Source of all values: a machine-learned model estimating the named method's output, not calculations or measurements. Some random noise has been added.

In ML-predicted r2SCAN, the relaxed work of separation (cost per unit area of detaching the film, with the impurity on the more favourable face) associated with the Pt(111)/Ti-ended 211 MAX-type Ti2AlC(0001) interface with N at a coverage of 0.22 ML (remark: not checked against measurements) is about 3.67 J/m².
System: the Ag(111)/N-ended ε-Fe2N-type Ta2N(-12-11) interface with 1.1e15 atoms/cm² of P (remark: this method has passed no lab check, and failed one on pairs that react); functional: ML-predicted r2SCAN+rVV10; work of separation after relaxation: about 1.20 J/m².
In the case of the Au(001)/β-gallia-type Ga2O3(010) boundary decorated with 2.9 atoms/nm² of B (remark: not checked against measurements), the work of adhesion (energy per area to part the interface into relaxed surfaces, leaving the impurity where the energy is lower) from ML-predicted r2SCAN is 1.0 J/m2.
Question: For a film of Al(111) on calcium hexaboride-type LaB6(111) with a sheet density of 9.0e14 F atoms per cm² at the interface (remark: this method has passed no lab check, and failed one on pairs that react), what is the relaxed adhesion energy (work per area to split the interface, minimized over which surface keeps the impurity) in ML-predicted r2SCAN+rVV10? Answer: about 0.72 J/m².
Note on Pb(111) deposited over an amount of F equivalent to 2/3 ML on Sr-ended cubic perovskite-type SrVO3(001) (remark: this method has passed no lab check, and failed one on pairs that react): interfacial work of separation with ML-predicted r2SCAN+rVV10 is about 0.6 J/m².
